Estimates, from a fitted model

# ML-estimated indentation hardness [HV]; ML-estimated formation enthalpy [eV/atom]; ML-estimated room-temperature thermal conductivity [W/mK]
YbAg<sub>1.98</sub>Au<sub>0.02</sub>Si<sub>2</sub>: 450, -0.36, 32.0
YbRh<sub>3</sub>B<sub>0.2</sub>C<sub>0.8</sub>: 505, -0.51, 4.02
CoGeHf: 874, -0.71, 5.4
Gd<sub>3</sub>In<sub>2</sub>: 208, -0.56, 3.96
SeO (selenium monoxide): 166, -0.55, 3.74
BaLuCuSe<sub>3</sub>: 235, -1.75, 1.19
Ba<sub>2</sub>SrSb<sub>2</sub> (P-3m1, #164): 159, -1.17, 1.38
ZnCu2Si3Se8: 336, -0.56, 1.52
Ru0.8633Pd0.0267Fe0.08Au0.03Ga2: 605, -0.37, 3.54
Rb<sub>9</sub>ScTe<sub>6</sub>: 64, -1.22, 0.63
ZrSc<sub>2</sub>O (Fm-3m, #225): 505, -1.66, 16.1
EuNiCd: 226, -0.31, 18.5
RbH<sub>9</sub>O<sub>5</sub> (P2<sub>1</sub>/c, #14): 106, -1.18, 1.39
LaSi<sub>4</sub>O<sub>3</sub>: 763, -1.75, 8.1
Nb<sub>4</sub>CoC<sub>3</sub>: 1030, -0.56, 21.4
CuAgPt (Cmc2<sub>1</sub>, #36): 298, -0.07, 149
TaCu<sub>2</sub>: 562, -0.01, 45.8
Tl<sub>4</sub>Ti<sub>2</sub>Lu: 221, -0.20, 11.7
Ho0.7Gd3.3Sb3: 284, -1.22, 2.83
YS<sub>12</sub>: 114, -0.40, 1.55
Na<sub>2</sub>Ge: 171, -0.18, 1.32
Ni<sub>0.96</sub>Bi<sub>1.37</sub>Sb<sub>0.55</sub>Pd<sub>0.04</sub>: 361, -0.13, 23.3
NbVTm: 269, -0.01, 12.6
RbCl0.15Br0.85O3: 126, -0.77, 0.87
V2S5 (P212121): 304, -0.82, 3.25
LiAu2Si2: 476, -0.22, 37.2
Ag<sub>3</sub>S<sub>2</sub>: 46.2, -0.11, 0.460
PtSn<sub>0.85</sub>Sb<sub>0.036</sub>As<sub>0.084</sub>Bi<sub>0.035</sub>: 572, -0.51, 14.4
YRh3Pr: 361, -0.68, 20.9
Hf<sub>0.76</sub>Mo<sub>0.24</sub>C<sub>0.94</sub>: 2497, -0.88, 18.3
MgSb<sub>6</sub>TeSe<sub>9</sub>: 100, -0.37, 0.74
W0.9Cu2.1: 587, 0.17, 30.1